# Neural-network predictions for known or invented materials (not calculations)

[ML-r2SCAN+rVV10] Rb3SbO3 [P213, No. 198]: electron effective mass = 2.72 m_e
[ML-r²SCAN] Ba2BiRuO6 [P63/mmc, No. 194]: electron effective mass = 3.0 m_e
[ML-r²SCAN] Fr2NaMnH6 [P-3m1]: electron effective mass = 1.64 m_e
[ML-r²SCAN] CsTlSiSe4 [P21/m, No. 11]: electron effective mass = 0.58 m_e
[ML-r2SCAN, without spin-orbit coupling, over all directions] Na3SnGe2P3 [Cm, No. 8]: electron effective mass = 0.35 m_e
[ML-r²SCAN] K4RuO5 [C2, No. 5]: electron effective mass = 19.7 m_e
[ML-r2SCAN+rVV10] Nb2OCl3 [C2/m, No. 12]: electron effective mass = 4.2 m_e
[ML-HSE06 with spin-orbit coupling where it matters, over all directions] Gd3NiAlS7 [P63, No. 173]: electron effective mass = 5.9 m_e
[ML-r2SCAN+rVV10] CaSiS3 [C2/c, No. 15]: electron effective mass = 1.36 m_e
[ML-r²SCAN] Co3O2F4 [P21/c, No. 14]: electron effective mass = 20.8 m_e
[ML-HSE06 with spin-orbit coupling where it matters, over all directions] Sn4GeC3S12 [C2/c, No. 15], carriers: electrons: electron effective mass = 0.96 m_e
[ML-r2SCAN+rVV10] C12H10P2O4SZn [C2/c, No. 15]: electron effective mass = 4.5 m_e